{"compound": "Ta5Si3 on ZnO(0001)", "method": "ML-r2SCAN with HSE06 band edges", "remark": "this method failed a lab check", "electron barrier [eV]": -0.62}
{"compound": "TiZn₂ on a Ge(110) substrate", "method": "ML-r2SCAN with HSE06 band edges", "remark": "this method failed a lab check", "electron barrier [eV]": 0.46}
{"compound": "Os on a 3C-SiC(110) substrate", "method": "ML-r2SCAN with HSE06 band edges", "remark": "this method failed a lab check", "electron barrier [eV]": 0.68}
{"compound": "NbC on an AlN(0001) substrate", "method": "ML-r2SCAN with HSE06 band edges", "remark": "this method failed a lab check", "electron barrier [eV]": 2.12}
{"compound": "LaNi₃ on a Si(001) substrate, with Zn segregation", "method": "ML-r2SCAN with HSE06 band edges", "remark": "this method failed a lab check", "electron barrier [eV]": 0.33}
{"compound": "Pd2Ga on β-Ga2O3(001)", "method": "ML-r2SCAN with HSE06 band edges", "remark": "this method failed a lab check", "electron barrier [eV]": 1.21}
{"compound": "WIr on a diamond(110) substrate", "method": "ML-r2SCAN with HSE06 band edges", "remark": "this method failed a lab check", "electron barrier [eV]": 4.40}
{"compound": "ZrW₂ on a Ge(001) substrate", "method": "ML-r2SCAN with HSE06 band edges", "remark": "this method failed a lab check", "electron barrier [eV]": 0.42}